ML-r2SCAN meta-GGA gives yttrium nickel borocarbide [I4/mmm, tetragonal] an average linear thermal expansion coefficient at 300 K of 8.1 10⁻⁶/K.
ML-r2SCAN, quasi-harmonic to first order predicts that Al2GaC [P63/mmc, hexagonal] has a r2SCAN-calculated average linear thermal expansivity at T = 300 K of 12.1 10⁻⁶/K.
ML-r2SCAN, quasi-harmonic to first order predicts that GeHf3O8 [Immm, orthorhombic] has a r2SCAN-calculated average linear thermal expansivity at T = 300 K of 5.2 10⁻⁶/K.
ML-r2SCAN meta-GGA gives magnesium fluoride [Fm-3m, cubic] an average linear thermal expansion coefficient at 300 K of 16.6 10⁻⁶/K.
ML-r2SCAN meta-GGA predicts that KBe4P3 [P4/mmm, tetragonal] has an average linear thermal expansion coefficient at 300 K of 15.7 10⁻⁶/K.
ML-r2SCAN, quasi-harmonic to first order gives Hf7SiO16 [Pc] a r2SCAN-calculated average linear thermal expansivity at T = 300 K of 6.8 10⁻⁶/K.
ML-r2SCAN, quasi-harmonic to first order predicts that Sc4TaN3 [Pm-3m] has a r2SCAN-calculated average linear thermal expansivity at T = 300 K of 7.1 10⁻⁶/K.
ML-r2SCAN, quasi-harmonic to first order gives Sr3SiO5 [P63mc] a r2SCAN-calculated average linear thermal expansivity at T = 300 K of 10.3 10⁻⁶/K.
ML-r2SCAN, quasi-harmonic to first order predicts that zinc thioaluminate [R32, rhombohedral] has a r2SCAN-calculated average linear thermal expansivity at T = 300 K of 7.5 10⁻⁶/K.
ML-r2SCAN, quasi-harmonic to first order gives La2Be2GeSi [P63mc, hexagonal] a r2SCAN-calculated average linear thermal expansivity at T = 300 K of 9.7 10⁻⁶/K.
ML-r2SCAN, quasi-harmonic to first order predicts that Lu2C2As [C2/c] has a r2SCAN-calculated average linear thermal expansivity at T = 300 K of 8.5 10⁻⁶/K.
ML-r2SCAN meta-GGA predicts that Ba2Ti2Sb2OF2 [I4/mmm, tetragonal] has an average linear thermal expansion coefficient at 300 K of 12.8 10⁻⁶/K.